Within ML-HSE06 + SOC, the AlxGa1−xN (x = 0.4375)/In0.125Al0.3125Ga0.5625N heterojunction (substrate: In0.375Ga0.625N(0001)) (remark: this method failed a lab check) is found to have a VBO (Al0.4375Ga0.5625N relative to In0.125Al0.3125Ga0.5625N) of -0.1 eV.
amorphous tin lanthanum oxide (Sn0.63La0.37O1.815) was studied in ML-DFT (r2SCAN) (remark: a learned potential made the glass), where its static dielectric constant ε_0 equals 18.
NiTe (P-3m1, #164) was studied in ML-r2SCAN+rVV10, where its plasma frequency ω_p equals 4.7 eV.
Within ML-r2SCAN+rVV10, Si2SeS6 (P21/c, #14) (remark: without LO-TO splitting) is found to have a highest optical phonon frequency at Γ of 611 cm⁻¹.
Within ML-r2SCAN+rVV10 on a learned potential's paths, V_Cd migration in CdTe (F-43m, #216) (path: the easiest) is found to have an activation energy for migration of 0.9 eV.
Within ML-r2SCAN+rVV10, Li6IBr5 (C2/m, #12) is found to have an electron band mass of 0.4 m_e.
Zr-Ta-Si metallic glass (45 at.% Ta and 5 at.% Si, balance Zr) was studied in ML-DFT (r2SCAN) (remark: a learned potential made the glass; the modulus is about 15% above a fully relaxed glass's), where its modulus of elasticity equals 91 GPa.
Within ML-r2SCAN+U, ZnCr2GeO6 (R3) is found to have an enthalpy of formation of -2.1 eV atom⁻¹.